Q: What does ML-r2SCAN give for Cu87Ge13 metallic glass (remark: a learned potential made the glass)?
A: The E_form is 0.1 eV atom⁻¹.

Q: What does ML-r2SCAN+rVV10 give for amorphous Hf80Lu20 oxide (remark: a learned potential made the glass)?
A: The E_form is -3.8 eV atom⁻¹.

Task: estimate the ML-r2SCAN result for a-Fe51P49 (remark: a learned potential made the glass).
Answer: E_form -0.2 eV atom⁻¹

Q: What does ML-r2SCAN+rVV10 give for a-SnO2-ZnO-MgO (molar ratio 49:31:20) (remark: a learned potential made the glass)?
A: The E_form is -1.9 eV atom⁻¹.

Q: What does ML-r2SCAN+rVV10 give for a-Te51S22Sb14Se13 (remark: a learned potential made the glass)?
A: The E_form is 0.0 eV atom⁻¹.

Task: estimate the ML-r2SCAN+rVV10 result for amorphous Si81Y11B8 oxynitride with 50% N (remark: a learned potential made the glass).
Answer: E_form -2.0 eV atom⁻¹

Task: estimate the ML-r2SCAN+rVV10 result for a-B2O3-SiO2-Al2O3 (molar ratio 39.6:50.7:9.7) (remark: a learned potential made the glass).
Answer: E_form -2.8 eV atom⁻¹

Q: What does ML-r2SCAN+rVV10 give for a-Si0.12B0.54H0.34 (ρ = 1.821 g/cm³) (remark: a learned potential made the glass)?
A: The E_form is 0.1 eV atom⁻¹.

Task: estimate the ML-r2SCAN+rVV10 result for a-Ba71H29 (ρ = 2.246 g/cm³) (remark: a learned potential made the glass).
Answer: E_form -0.3 eV atom⁻¹

Q: What does ML-r2SCAN+rVV10 give for a-Ta2O5-Y2O3-SiO2 (molar ratio 46.3:38.9:14.8) (remark: a learned potential made the glass)?
A: The E_form is -3.4 eV atom⁻¹.

Q: What does ML-r2SCAN give for a-Mo76Co14N10 (remark: a learned potential made the glass)?
A: The E_form is 0.2 eV atom⁻¹.

Q: What does ML-r2SCAN+rVV10 give for a-S77Se16Ge7 (remark: a learned potential made the glass)?
A: The E_form is 0.0 eV atom⁻¹.

Task: estimate the ML-r2SCAN+rVV10 result for a-Al2O3-B2O3-MgO (molar ratio 61.5:22:16.5) (remark: a learned potential made the glass).
Answer: E_form -3.0 eV atom⁻¹

Task: estimate the ML-r2SCAN+rVV10 result for a-Al0.81La0.1Y0.09O0.98N0.35 (remark: a learned potential made the glass).
Answer: E_form -2.8 eV atom⁻¹

Q: What does ML-r2SCAN+rVV10 give for a-Lu2O3-TiO2 (molar ratio 85.2:14.8) (remark: a learned potential made the glass)?
A: The E_form is -3.7 eV atom⁻¹.

Task: estimate the ML-r2SCAN result for amorphous Co80Nb16Al4 (remark: a learned potential made the glass).
Answer: E_form 0.1 eV atom⁻¹

Task: estimate the ML-r2SCAN+rVV10 result for amorphous SiO2-doped TiO2 (24 mol% SiO2) (remark: a learned potential made the glass).
Answer: E_form -3.2 eV atom⁻¹

Q: What does ML-r2SCAN+rVV10 give for amorphous Nb51Ge26P23 oxide (remark: a learned potential made the glass)?
A: The E_form is -2.5 eV atom⁻¹.

Q: What does ML-r2SCAN+rVV10 give for Al69B31 metallic glass (ρ = 2.618 g/cm³) (remark: a learned potential made the glass)?
A: The E_form is 0.2 eV atom⁻¹.

Task: estimate the ML-r2SCAN+rVV10 result for a-S39Sb38Se23 (remark: a learned potential made the glass).
Answer: E_form -0.2 eV atom⁻¹

Task: estimate the ML-r2SCAN+rVV10 result for a-Al2O3-La2O3-SiO2 (molar ratio 55.3:20.2:24.6) (remark: a learned potential made the glass).
Answer: E_form -3.3 eV atom⁻¹

Task: estimate the ML-r2SCAN+rVV10 result for a-Al0.44Si0.39B0.17O0.81N0.59 (remark: a learned potential made the glass).
Answer: E_form -2.1 eV atom⁻¹

Task: estimate the ML-r2SCAN result for Co57Fe23B20 metallic glass (remark: a learned potential made the glass).
Answer: E_form 0.0 eV atom⁻¹

Task: estimate the ML-r2SCAN+rVV10 result for amorphous Ge24Se53S23 (remark: a learned potential made the glass).
Answer: E_form -0.1 eV atom⁻¹